Estimates, from a fitted model

compound | ML-estimated Debye temperature [kelvin]
Cu2SnHgS2O2 | 237
TaSe1.16S0.84 | 208
P6/mmm GdGaBi | 193
RuSeBr8 | 115
VZrHfNbTa | 208
ScSi₃Rh₅ | 428
Al4Ce6Ni13 | 269
Cr₀.₈₅Ru₀.₁₅ | 528
AlInPt | 245
Sn₀.₈Ga₀.₂ | 185
V₁.₂₇Ru₀.₇₃ | 475
Na2H8PtI10Br2F2 | 124
SrCr2P2 | 345
NaSe₃ | 176
NaAlS₂ | 315
Si₀.₉₈Ru₀.₀₂ | 598
CeNi₃.₈₇Al₁.₁₃ | 365
Dy₀.₁₃₃Mn₂.₅₂₇Rh₅B₂ | 361
Tl5Si16Pt10 | 273
Y₄.₅La₀.₅Sn₃ | 266
F-43m Li2MnMg | 336
Sb₃Ru | 269
VIn | 332
SrCu₃Ru₄O₁₂ | 495